# ML estimates for real and hypothetical materials (not simulated directly)

Formula; Symmetry; System; Method; Remark; Result
CdAs2(100) [I4_122] deposited on NbFeSb(110) [F-43m]; -; -; ML-r2SCAN+rVV10; this method failed a lab check; W_sep 1.86 J/m²
Na6Mo2WN6; R3m; -; ML-r²SCAN; -; formation energy -0.48 eV atom⁻¹
CeYNb2Ge2; I4mm; -; ML-r²SCAN; -; formation energy -0.65 eV atom⁻¹
amorphous Zn65Mg35 oxynitride with 63% N; -; -; ML-r2SCAN with HSE06's shift; "a learned potential made the glass; this method failed a lab check"; estimated Tauc bandgap Eg 2.04 eV
HfSSe; R3m; -; ML-optB86b-vdW; -; formation energy -1.50 eV atom⁻¹
Pt-Al compound PtAl3; P6_3/mmc, hexagonal; vacancy-mediated aluminum self-diffusion, path: the easiest; ML-r2SCAN on a learned potential's paths; -; Em 0.59 eV
Ni2CrPtSb2; I-42d; -; ML-r²SCAN; without LO-TO splitting; highest-frequency Γ mode without LO–TO splitting 236 cm⁻¹
Y2C/Si(111), with Cl segregated at the interface; -; -; ML-r2SCAN with HSE06 band edges; this method failed a lab check; Schottky barrier Φn 0.37 eV
amorphous In69Zn31 alloy; -; -; ML-r2SCAN+rVV10; a learned potential made the glass; E 42.8 GPa
a-Al2O3-SiO2-La2O3 (34.5 mol% Al2O3 and 6.3 mol% La2O3, balance SiO2); -; -; ML-HSE06; a learned potential made the glass; estimated Eg (with band tails) 5.57 eV
Pm-3m LaZn(110) on P-1 Te3SeO8(001); -; -; ML-r2SCAN+rVV10 with HSE06 band edges; this method failed a lab check; Schottky barrier Φn 1.01 eV
NaI(100) [Fm-3m]/CaO(100) [Fm-3m] interface; -; -; ML-r2SCAN+rVV10 with HSE06 band edges; -; valence-band edge of the film above that of the substrate -0.29 eV